Surrogate-model predictions

With ML-estimated r2SCAN+rVV10, we obtain for Mg (10-11) (P63/mmc)/Cu2MgSiS4 (010) (Pmn21) (remark: this method failed a lab check: work of separation) a work of separation of 0.71 J/m².
Calculations on Sb2Te (0001) (P-3m1)/TbMg (100) (Pm-3m) with ML-estimated r2SCAN+rVV10 yield a work of separation of 2.5 J/m².
Calculations on LiPb (11-20) (R-3m)/NbGe2 (10-10) (P6222) with ML-estimated r2SCAN+rVV10 yield a work of separation of 1.58 J/m².
With ML-estimated r2SCAN+rVV10, we obtain for Os (0001) (P63/mmc)/Mg3Sb2 (0001) (P-3m1) (remark: this method failed a lab check: work of separation) a work of separation of 1.8 J/m².
Calculations on LaBi (100) (Fm-3m)/MgSb2O6 (100) (P42/mnm) with ML-estimated r2SCAN+rVV10 (remark: this method failed a lab check: work of separation) yield a work of separation of 1.68 J/m².
With ML-estimated r2SCAN+rVV10, we obtain for Fd-3m ZrW2(111) on R-3m MgB9N(0001) (remark: this method failed a lab check: work of separation) a work of separation of 6.1 J/m².
Calculations on LiGa (100) (Fd-3m)/Bi12GeO20 (100) (I23) with ML-estimated r2SCAN+rVV10 (remark: this method failed a lab check: work of separation) yield a work of separation of 1.56 J/m².
Calculations on SrPd2 (100) (Fd-3m)/ScSb (100) (Fm-3m) with ML-estimated r2SCAN+rVV10 yield a work of separation of 1.73 J/m².